A fitted model's guesses for known or invented materials (not first-principles results)

(1 1 1) CdY2Se4 surface (Fd-3m), from the bulk band edges by ML-r²SCAN+rVV10 -> ionization potential (IP) 4.9 eV
(3 1 1) LiHfPdIn surface (F-43m), from the bulk band edges by ML-HSE06 -> ionization potential (IP) 3.9 eV
(0001) Cs2Pb(OH)6 surface (R-3), from the bulk band edges by ML-HSE06 -> ionization potential (IP) 5.9 eV
(0 3 1) Sr2GeS4 surface (Pnma), from the bulk band edges by ML-HSE06 -> ionization potential (IP) 6.4 eV
(0 0 1) Ba8Zr7VO24 surface (I4/mmm), from the bulk band edges by ML-r²SCAN -> ionization potential (IP) 3.2 eV
(1 0 0) KAlF4 surface (Cmcm), from the bulk band edges by ML-r²SCAN -> ionization potential (IP) 7.5 eV
(0 1 0) GaNbO4 surface (C2/m), from the bulk band edges by ML-r²SCAN -> ionization potential (IP) 7.5 eV
BaZr(BiO3)2 (R-3c), (10-14) surface, from the bulk band edges by ML-HSE06 -> ionization potential (IP) 5.8 eV
(0 1 0) Cs2GeAs2 surface (Ibam), from the bulk band edges by ML-r²SCAN+rVV10 -> ionization potential (IP) 2.4 eV
(1 1 3) ZnCoSe2 surface (P-4m2), from the bulk band edges by ML-r²SCAN -> ionization potential (IP) 5.8 eV
(1 0 2) MgHg2PbTe4 surface (I-42m), from the bulk band edges by ML-HSE06 -> ionization potential (IP) 5.5 eV
(0001) RbScCr2O8 surface (P-3m1), from the bulk band edges by ML-HSE06 -> ionization potential (IP) 7.1 eV
(1 0 -2) CsLa5O8 surface (P21/c), from the bulk band edges by ML-HSE06 -> ionization potential (IP) 5.1 eV
(0 0 1) Sc2OSe2 surface (C2/m), from the bulk band edges by ML-r²SCAN -> ionization potential (IP) 5.9 eV
(1 0 1) C18H17Cl2NO5 surface (P1), from the bulk band edges by ML-HSE06 -> ionization potential (IP) 6.3 eV
FrInO2 (P21), (001) surface, from the bulk band edges by ML-r²SCAN+U -> ionization potential (IP) 4.7 eV
(1 -1 2) RhZr24O47 surface (P1), from the bulk band edges by ML-r²SCAN -> ionization potential (IP) 4.9 eV
(0 0 1) OsTe16S7O56 surface (Pm), from the bulk band edges by ML-HSE06 -> ionization potential (IP) 7.0 eV
(1 1 1) YScAl2O6 surface (C2/c), from the bulk band edges by ML-r²SCAN -> ionization potential (IP) 6.8 eV
(1 1 2) Sr3AlO4Br surface (I4/mcm), from the bulk band edges by ML-r²SCAN -> ionization potential (IP) 3.6 eV
(1 0 2) MgHg3S4 surface (I-42m), from the bulk band edges by ML-r²SCAN -> ionization potential (IP) 6.1 eV
(0 0 1) Gd(OH)2Cl surface (P21/m), from the bulk band edges by ML-HSE06 -> ionization potential (IP) 8.4 eV
Fe4O3(AsO4)2 (P-1), (1-11) surface, from the bulk band edges by ML-HSE06 -> ionization potential (IP) 8.4 eV
(10-11) SrTe2O6 surface (P-31m), from the bulk band edges by ML-HSE06 -> ionization potential (IP) 6.7 eV